Estimates for ideal, clean interfaces

{"formula": "cubic ScPt(110)/rhombohedral RbLaSe2(11-20) interface", "xc": "estimated r2SCAN+rVV10", "remark": "this method failed a lab check: work of separation", "work of separation W_sep [J/m2]": 0.9}
{"formula": "hexagonal MoC(10-10)/cubic LaRu2(111) interface", "xc": "estimated r2SCAN+rVV10", "work of separation W_sep [J/m2]": 3.7}
{"formula": "TaN(10-10) (P-6m2)/cubic SrO(100) interface", "xc": "estimated r2SCAN+rVV10", "remark": "this method failed a lab check: work of separation", "work of separation W_sep [J/m2]": 0.73}
{"formula": "Rh(001) in contact with TiSi-terminated Ti5Si3(10−11)", "xc": "estimated r2SCAN+rVV10", "remark": "this method has passed no lab check, and failed one on pairs that react", "work of separation W_sep [J/m2]": 5.57}
{"formula": "Pd(111) in contact with Sr-terminated SrVO3(001)", "xc": "estimated r2SCAN+rVV10", "remark": "this method has passed no lab check, and failed one on pairs that react", "work of separation W_sep [J/m2]": 1.5}
{"formula": "L-Mg2NF(101)/trigonal SrMg2N2(0001) interface", "xc": "estimated r2SCAN+rVV10", "work of separation W_sep [J/m2]": 0.92}
{"formula": "cubic RbHgF3(110)/rhombohedral KNdTe2(10-14) interface", "xc": "estimated r2SCAN+rVV10", "work of separation W_sep [J/m2]": 1.12}
{"formula": "monoclinic ZrSe3(101)/cubic BaO(100) interface", "xc": "estimated r2SCAN+rVV10", "work of separation W_sep [J/m2]": 0.5}